# Estimates from a network trained on simulations for real and hypothetical materials (not calculations)

- Pb2Zr3O8 in C2/m, V on Zr's site: ML-r2SCAN+rVV10 with HSE06 band edges (remark: further charges may be stable) (0/+) CTL above the VBM 1.34 eV
- monoclinic MnSiO4 in P2_1/c: ML-r2SCAN+U shear modulus 161 GPa